# Neural-network predictions for possibly hypothetical materials (not simulated directly)

With ML-r2SCAN, we obtain for a neutral vacant copper site in orthorhombic GaCu9 (space group Pmmm) (Cu-rich regime) an energy of formation of 0.79 eV. With ML-r2SCAN, we obtain for orthorhombic GaHf2ZrN (space group Cmcm) an estimated band gap of 0.00 eV. With ML-r2SCAN, we obtain for tetragonal GaAuBaSe3 (space group P4/n) a hole eff. mass of 0.83 mₑ. Calculations on monoclinic IrNi4Co3 (space group C2/m) with ML-r2SCAN yield an enthalpy of formation of 0.02 eV per atom.